A fitted model's guesses for known or invented materials (not first-principles results):

1. trigonal Si3N4(10-10)/6H SiC(0001)B: ML-r2SCAN+rVV10 (remark: this method failed a lab check) W_sep 3.79 J m⁻²